Neural-network predictions for materials that may not exist:

an ML model of a dielectric-dependent hybrid with spin–orbit coupling run on junction between KSbO₃ and KNbO₃ grown on GdScO₃(001) (remark: this method failed a lab check) finished: VBO (first layer − the second layer) = -0.33 eV
an ML model of a dielectric-dependent hybrid with spin–orbit coupling run on junction between β-Al₀.₅In₀.₂₅Ga₁.₂₅O₃ and β-Al₁.₂₅In₀.₅Ga₀.₂₅O₃ grown on β-Al₀.₇₅In₀.₅Ga₀.₇₅O₃(2̄01) (remark: this method failed a lab check) finished: VBO (first layer − the second layer) = 0.14 eV
an ML model of a dielectric-dependent hybrid with spin–orbit coupling run on junction between PbZr₀.₂₅Ti₀.₇₅O₃ and Ba₀.₅Pb₀.₅HfO₃ grown on PbHf₀.₇₅Ti₀.₂₅O₃(001) (remark: this method failed a lab check) finished: VBO (first layer − the second layer) = 0.36 eV
an ML model of a dielectric-dependent hybrid with spin–orbit coupling run on junction between β-Al₁.₂₅In₀.₅Ga₀.₂₅O₃ and β-Al₁.₅Ga₀.₅O₃ grown on β-Al₀.₅Ga₁.₅O₃(010) (remark: this method failed a lab check) finished: VBO (first layer − the second layer) = 0.02 eV
an ML model of a dielectric-dependent hybrid with spin–orbit coupling run on SrZr0.5Ti0.5O3/BiAl0.25Sc0.75O3 on YAlO3(001) (remark: this method failed a lab check) finished: VBO (first layer − the second layer) = -1.23 eV
an ML model of a dielectric-dependent hybrid with spin–orbit coupling run on junction between BaHf₀.₅Sn₀.₅O₃ and SrHf₀.₅Ti₀.₅O₃ grown on BiYO₃(001) (remark: this method failed a lab check) finished: VBO (first layer − the second layer) = -0.37 eV
an ML model of a dielectric-dependent hybrid with spin–orbit coupling run on junction between SrZr₀.₂₅Ti₀.₇₅O₃ and K₀.₅Ag₀.₅TaO₃ grown on SrTiO₃(001) (remark: this method failed a lab check) finished: VBO (first layer − the second layer) = -0.26 eV
an ML model of a dielectric-dependent hybrid with spin–orbit coupling run on junction between SrSnO₃ and SrSnO₃ grown on LSAT(001) (remark: this method failed a lab check) finished: VBO (first layer − the second layer) = 0.03 eV
an ML model of a dielectric-dependent hybrid with spin–orbit coupling run on junction between La₀.₅Bi₀.₅Al₀.₇₅Sc₀.₂₅O₃ and LaAl₀.₇₅Sc₀.₂₅O₃ grown on BiAl₀.₇₅Sc₀.₂₅O₃(001) (remark: this method failed a lab check) finished: VBO (first layer − the second layer) = 0.41 eV
an ML model of a dielectric-dependent hybrid with spin–orbit coupling run on SrHf0.75Sn0.25O3/Ba0.5Pb0.5HfO3 on KTa0.5Sb0.5O3(001) (remark: this method failed a lab check) finished: VBO (first layer − the second layer) = -1.01 eV
an ML model of a dielectric-dependent hybrid with spin–orbit coupling run on junction between K₀.₅Ag₀.₅Nb₀.₇₅Sb₀.₂₅O₃ and PbZr₀.₂₅Ge₀.₇₅O₃ grown on Ba₀.₅Ca₀.₅TiO₃(001) (remark: this method failed a lab check) finished: VBO (first layer − the second layer) = -0.68 eV
an ML model of a dielectric-dependent hybrid with spin–orbit coupling run on junction between KTaO₃ and SrHf₀.₅Ti₀.₅O₃ grown on KTaO₃(001) (remark: this method failed a lab check) finished: VBO (first layer − the second layer) = -0.01 eV
an ML model of a dielectric-dependent hybrid with spin–orbit coupling run on junction between Sr₀.₅Pb₀.₅TiO₃ and AgNb₀.₂₅Sb₀.₇₅O₃ grown on AgTaO₃(001) (remark: this method failed a lab check) finished: VBO (first layer − the second layer) = 0.64 eV
an ML model of a dielectric-dependent hybrid with spin–orbit coupling run on β-Al1.5Ga0.5O3/β-In0.25Ga1.75O3 on β-Al0.5Ga1.5O3(001) (remark: this method failed a lab check) finished: VBO (first layer − the second layer) = -0.33 eV
an ML model of a dielectric-dependent hybrid with spin–orbit coupling run on NaTa0.25Sb0.75O3/SrTiO3 on SrHfO3(001) (remark: this method failed a lab check) finished: VBO (first layer − the second layer) = -0.68 eV
an ML model of a dielectric-dependent hybrid with spin–orbit coupling run on β-Al0.5In0.5GaO3/β-Al0.25In0.25Ga1.5O3 on β-In0.25Ga1.75O3(−201) (remark: this method failed a lab check) finished: VBO (first layer − the second layer) = 0.23 eV